Approximate values: calculated results with some random noise added.

At the approximate HSE06 + SOC level, the dopant segregation energy referenced to the bulk for Se for Ge in plane 4 (site 5, with 1 Ge and 3 Si as neighbours) at a contact of amorphous Ti0.50(Si,Ge)0.50 on Si0.5Ge0.5, wide sample 3 is about -1.5 eV.
What does approximate r2SCAN meta-GGA give for the energy to transfer the dopant from the Si0.75Ge0.25 interior to the interface of Na as an interstitial at the interface of Si0.75Ge0.25 on Si(110) (0.6×10¹⁴ per cm²) (remark: the alloy is an ordered stand-in)? about 0.0 eV.
The metastable transition level ε(0/-) measured down from the CBM for the Ti_{Hf}–V_{Hf} pair in zircon-type HfSiO4, according to approximate HSE06 hybrid DFT, is 5.4 eV.
Evaluating the φ_Bn for LaSi on InAlP2(001) (remark: this method failed a lab check: a barrier's change between two contacts on one III–V crystal; this method failed a lab check: a barrier's change between two nitrides or other such compounds on Si or Ge) with approximate r²SCAN with HSE06 band edges gives about 1.0 eV.
Approximate r2SCAN meta-GGA | Al on Si's site next to O on N's site in Si2N2O (Cmc21) | metastable transition level ε(0/-) measured from the VBM | 5.24 eV
The value we adopt for the approximate r2SCAN meta-GGA dopant–vacancy binding energy (positive for a bound pair) of Au-vacancy-assisted migration of Au-site Mg in Au is about 0.02 eV.
